About these data: all values are estimated by a machine-learned model of the named method and are neither calculated nor measured. Some random noise has been added.

With ML-predicted r²SCAN+rVV10, the interfacial work of separation for the Ni(111)/zircon-type HfSiO4(100) interface after the addition of 3.8 Zr atoms per square nanometre (remark: this method failed a lab check: a work of adhesion's change between two substrates) is 1.1 J/m2.
Here the separation energy per unit area (after relaxation, impurity kept on the side that minimizes the energy) for Tl(0001)/Ti-terminated 211 MAX-type Ti2AlN(0001) with 1.1e15 atoms/cm² of Cl between film and substrate (remark: this method has passed no lab check, and failed one on pairs that react) is given by ML-predicted r²SCAN+rVV10 as about 0.6 J/m2.
For the work of separation after relaxation of the Ag(111)/rock salt-type TiN(001) boundary decorated with an amount of N equivalent to 0.71 ML (remark: this method has passed no lab check, and failed one on pairs that react), ML-predicted r²SCAN+rVV10 yields about 0.30 J/m2.
According to ML-predicted r²SCAN+rVV10, the impurity-modified work of separation for W(110) on rock salt-type ZrN(001) with C at 2/3 monolayer coverage trapped beneath the film (remark: this method has passed no lab check, and failed one on pairs that react) equals about 3.0 J/m2.
Going by ML-predicted r2SCAN meta-GGA, the work of separation for the interface between Pt(111) and GeO2(110) (rutile type) containing a sheet density of 5.6e14 Cr atoms per cm² (remark: not checked against measurements) should be 1.08 J/m2.
Checked the ML-predicted r²SCAN+rVV10 relaxed interfacial work of separation for Rh(111)/wurtzite-type ZnO(10-10) with O at 0.44 monolayer coverage between film and substrate (remark: this method failed a lab check: a work of adhesion's change between two substrates) and got 0.6 J/m2.
In ML-predicted r2SCAN meta-GGA, the relaxed separation energy per unit area associated with the NiAl(110)/C40-type VSi2(11-21) stack with Cr at a coverage of 0.40 ML between the layers (remark: not checked against measurements) is 3.0 J/m2.
This section concerns Ir(111) in contact with B-type pentoxide-type Ta2O5(110) across an interface containing 8.2 atoms/nm² of Cl (remark: not checked against measurements), whose relaxed separation energy per unit area in ML-predicted r2SCAN meta-GGA is about 0.27 J/m2.
Question: For the NiAl(110)/B-terminated aluminium diboride-type ZrB2(0001) stack with H at a coverage of 3/4 ML between the layers (remark: this method has passed no lab check, and failed one on pairs that react), what is the work of separation after relaxation in ML-predicted r²SCAN+rVV10? Answer: 1.1 J/m2.
If ML-predicted r²SCAN+rVV10 is used for the interface between Sn(100) and molybdenum disilicide-type WSi2(001) containing Cl at 1.08 monolayer coverage (remark: this method has passed no lab check, and failed one on pairs that react), the resulting relaxed work of separation is about 1.0 J/m2.
For reference, the ML-predicted r²SCAN+rVV10 work of separation (relaxed separated slabs minus the joined interface, per unit area, with the impurity on its preferred side) for rock salt-type MgO(110) covered first with 9.4 atoms of O per square nanometre and then with TiN(001) (remark: this method failed a lab check: a work of adhesion's change between two substrates) is about 1.0 J/m2.
The entry for the RuAl(110)/Al2O3(100) (β-gallia type) stack with a sheet density of 4.1e14 B atoms per cm² between the layers (remark: not checked against measurements) records the ML-predicted r2SCAN meta-GGA impurity-modified work of separation as 0.4 J/m2.
As for Rh(001) deposited over H at an areal density of 13.7 nm^-2 on TiO2(110) (rutile type) (remark: not checked against measurements), the work of separation (relaxed, with the impurity staying on whichever surface gives the lower energy) with ML-predicted r2SCAN meta-GGA comes out at 0.39 J/m2.
